Machine-learning estimates for known or invented materials (not simulated directly).

Q: What does ML-r²SCAN+rVV10 with HSE06 band edges give for rhombohedral LaCuO₂(011̄2) on top of orthorhombic Ag₂SO₄(001)?
A: The valence offset (film less substrate) is 0.8 eV.

Q: What does ML-r2SCAN meta-GGA give for monoclinic C1 Cu1 Nb1 O5 (No. 14) (remark: without LO-TO splitting)?
A: The highest zone-center phonon is 1471 cm-1.

Q: What does ML-r²SCAN+rVV10 give for orthorhombic Pb1 S3 Zr1 (No. 62) (at 300 K)?
A: The isotopically pure lattice thermal conductivity is 1.4 W/(m K).

Q: What does ML-r²SCAN+rVV10 give for Ga as a dilute alloying solute in rhombohedral antimony (No. 166)?
A: The heat of solution from its element is 0.2 eV.

Q: What does ML-HSE06 hybrid DFT give for monoclinic Br4 Cl2 Cs2 Zr1 (No. 12)?
A: The formation energy is -2.0 eV/atom.

Task: estimate the ML-r²SCAN+rVV10 result for the (012) face of monoclinic Cl6 K2 Pb1 Sn1 (No. 14).
Answer: surface energy 0.2 J/m2

Q: What does ML-r2SCAN meta-GGA give for amorphous SiO2/HfO2 with an oxide layer of 75% In and 25% Ca (remark: a learned potential made the glass; this method failed a lab check; the HfO2 is largely crystalline)?
A: The threshold shift is -0.40 V.

Q: What does ML-r2SCAN meta-GGA give for amorphous Zn43C26Zr16Al15 oxynitride with 23% N (remark: a learned potential made the glass)?
A: The static dielectric constant is 14.

Task: estimate the ML-r2SCAN meta-GGA result for Ag₃Ti on amorphous Al₂O₃ (remark: a learned potential made the glass).
Answer: unrelaxed work of separation 1.1 J/m²

Task: estimate the ML-r2SCAN meta-GGA result for Zn16Cu3Ag4Pt3 (Cmmm).
Answer: formation energy -0.2 eV/atom

Task: estimate the ML-r2SCAN meta-GGA result for the (102) surface of CdSnP2 (I-42d).
Answer: surface energy 0.7 J/m2

Q: What does ML-r2SCAN meta-GGA give for the (110) surface of SrF2 (Fm-3m)?
A: The surface energy is 0.6 J/m2.

Task: estimate the ML-r²SCAN+rVV10 result for monolayer BiOI on Rh(111).
Answer: unrelaxed work of separation 0.8 J/m²

Task: estimate the ML-r2SCAN meta-GGA result for Ga as a dilute alloying solute in palladium.
Answer: heat of solution from its element -2.0 eV

Task: estimate the ML-r2SCAN meta-GGA result for a-Ga₂₃.₁In₁₂Zn₆.₂O₅₈.₈ (remark: a learned potential made the glass).
Answer: static dielectric constant 13

Task: estimate the ML-r2SCAN meta-GGA result for triclinic O5 Sc2 Ti1 (No. 2).
Answer: static dielectric constant 18

Task: estimate the ML-r2SCAN meta-GGA result for orthorhombic Pd1 Sb1 Zr1 (No. 62).
Answer: formation energy -0.8 eV/atom

Q: What does ML-r2SCAN meta-GGA give for the (112̄1) face of hexagonal Al1 In2 Mg3 Zr18 (No. 189)?
A: The surface energy is 1.7 J/m2.

Q: What does ML-r²SCAN with HSE06 band edges give for VIr deposited on GaN(0001̄) (remark: this method failed a lab check)?
A: The electron barrier is 0.5 eV.

Q: What does ML-r²SCANh give for monoclinic Ca1 Ge1 Rb8 S16 Sc6 (No. 10)?
A: The predicted band gap is 1.5 eV.

Q: What does ML-r²SCAN+rVV10 give for Ba2Zn3Ga2PbO10 (P-1)?
A: The bulk modulus is 98 GPa.

Q: What does ML-r2SCAN meta-GGA give for monoclinic Ac1 Ag1 Se2 (No. 14)?
A: The bulk modulus is 55 GPa.

Q: What does ML-r2SCAN meta-GGA give for trigonal C2 K2 Pt1 (No. 164)?
A: The electronic permittivity is 6.5.

Task: estimate the ML-r²SCAN+rVV10 result for the Mg–Zn antisite pair in monoclinic ordered Mg₀.₅Zn₀.₅Se (No. 8) (charge: 0).
Answer: energy to exchange two nearby atoms -0.1 eV

Q: What does ML-r²SCAN+rVV10 with HSE06 band edges give for tetragonal AlGaAs₂(100) [zincblende (110)] on top of cubic Si(111)?
A: The valence offset (film less substrate) is -0.4 eV.

Q: What does ML-r2SCAN meta-GGA give for Rb14Tl9SnF27 (Pmmm)?
A: The static dielectric constant is 12.

Task: estimate the ML-DD-RSH-CAM result for Oᵢ in palmierite-type strontium orthovanadate (remark: further charges may be stable).
Answer: transition level above valence band (0/-1) 4.3 eV

Task: estimate the ML-r2SCAN meta-GGA result for triclinic B3 Ba9 Bi1 Lu3 O24 (No. 2).
Answer: predicted band gap 0.2 eV

Q: What does ML-HSE06 hybrid DFT give for Sr3YCrO6 (R-3c)?
A: The predicted band gap is 4.6 eV.

Task: estimate the ML-r2SCAN meta-GGA result for orthorhombic K1 Lu1 Ni1 O3 (No. 63).
Answer: shear modulus 37 GPa

Q: What does ML-r²SCANh give for tetragonal Cs3 F7 Pb2 (No. 139)?
A: The static dielectric constant is 17.

Q: What does ML-RPBE give for the (010) face of orthorhombic ordered Hf₀.₅Ti₁.₅N (No. 38)?
A: The adsorption energy of CH3 by RPBE is -0.4 eV.